# Properties predicted by machine learning for possibly hypothetical materials (not simulated directly)

We ran ML-r²SCAN+U on InF$_{3}$ [Cmmm, no. 65] and found that its shear modulus is 25.5 GPa.
We ran ML-HSE06+SOC on the junction between In$_{0.0625}$Al$_{0.75}$Ga$_{0.1875}$Sb and In$_{0.5625}$Al$_{0.4375}$As$_{0.4375}$P$_{0.5625}$, strained to In$_{0.8125}$Al$_{0.1875}$As (001) (remark: this method failed a lab check) and found that its hole barrier from the first layer into the second is 0.74 eV.
When a VH$_{2}$(111) [Fm-3m]/Ta$_{2}$O$_{5}$(100) [C2/c] junction is calculated with ML-r²SCAN+rVV10 (remark: this method failed a lab check), the work of separation is 0.97 J/m².
We ran ML-r²SCAN+rVV10 on NdCrS$_{3}$ [P2$_{1}$/c, no. 14] and found that its mean lattice thermal conductivity with one isotope of each element at 300 K by the Boltzmann equation in r2SCAN is 3.6 W/(m K).
When melt-quenched amorphous 60SiO$_{2}$·40HfO$_{2}$ is calculated with ML-r²SCAN with HSE06's shift (remark: a learned potential made the glass; this method failed a lab check), the estimated Tauc gap is 6.13 eV.
When Sc$_{4}$C$_{3}$ [I-43d, no. 220] is calculated with ML-r²SCAN, the mean electron effective mass is 0.39 electron masses.
When amorphous Ba67La18Bi15 oxide is calculated with ML-r²SCAN+rVV10 (remark: a learned potential made the glass), the formation energy is -2.74 eV/atom.
When Sc$_{2}$PS [R-3m, no. 166] is calculated with ML-r²SCAN+rVV10, the bulk modulus is 105 GPa.